* ZrNi$_2$Pb$_3$W$_3$O$_{14}$ (space group C2/m): ML-r²SCAN+U+rVV10 spontaneous magnetization 0.008 T
* Ba$_2$InUO$_6$ (space group I4/m): ML-r²SCAN+U spontaneous magnetization 0.026 T
* Fe$_6$MoO$_8$ (space group Pm$\bar{3}$): ML-DFT-r2SCAN spontaneous magnetization 0.176 T
* RbHgFeS$_3$ (space group C222$_1$): ML-DFT-r2SCAN spontaneous magnetization 0.000 T